# Machine-learning estimates for materials that may not exist (not first-principles results)

When Sc on c-BN(110) is calculated with ML-r²SCAN, the interface energy is 0.25 J/m².